# Values estimated by a neural network

Q: What does ML-r2SCAN give for La12InGa3Si9Sn3 [P4mm]?
A: The plasma frequency ωp is 2.16 eV.